Machine-learning estimates, not calculations

[ML-estimated r2SCAN+rVV10] Pd7Se4(100) grown on Na(110): ideal work of separation = 1.62 J m-2
[ML-estimated r2SCAN+rVV10] P63/mmc Ta4AlC3(0001) on P-3m1 HfS2(0001) (remark: this method failed a lab check: work of separation): ideal work of separation = 1.72 J m-2
[ML-estimated r2SCAN+rVV10] Ca(110) grown on SiS2(100) (remark: this method failed a lab check: work of separation): ideal work of separation = 0.52 J m-2
[ML-estimated r2SCAN+rVV10] AuSn(0001) grown on IrO2(110): ideal work of separation = 1.88 J m-2
[ML-estimated r2SCAN+rVV10] Pnma Cr3C(010) on Fm-3m Rh(111): ideal work of separation = 6.12 J m-2
[ML-estimated r2SCAN+rVV10] MgS(100) grown on SrSnO3(010): ideal work of separation = 0.92 J m-2
[ML-estimated r2SCAN+rVV10] TaN(10-11) [P-62m] grown on HoMg(110): ideal work of separation = 3.07 J m-2
[ML-estimated r2SCAN+rVV10] ZrNi3(0001) grown on NbAs2(10-1): ideal work of separation = 2.63 J m-2
[ML-estimated r2SCAN+rVV10] Cmcm CrB(021) on Pna21 CdP2(100) (remark: this method failed a lab check: work of separation): ideal work of separation = 2.37 J m-2
[ML-estimated r2SCAN+rVV10] LiOH(001) grown on CuGaS2(101): ideal work of separation = 0.2 J m-2
[ML-estimated r2SCAN+rVV10] Mn3Ga(001) grown on TiW(110) [bcc (110)]: ideal work of separation = 4.15 J m-2
[ML-estimated r2SCAN+rVV10] Pn-3m Ag2O(110) on P3221 SiO2(10-11): ideal work of separation = 1.92 J m-2
[ML-estimated r2SCAN+rVV10] CoAl(110) grown on InGaZnO4(11-20) (remark: this method failed a lab check: work of separation): ideal work of separation = 2.25 J m-2
[ML-estimated r2SCAN+rVV10] Er(10-10) grown on TaAs(103): ideal work of separation = 2.91 J m-2
[ML-estimated r2SCAN+rVV10] NbIr3(100) grown on Pd20Te7(11-20): ideal work of separation = 4.09 J m-2
[ML-estimated r2SCAN+rVV10] SnF3(110) grown on SnTe(110): ideal work of separation = 0.38 J m-2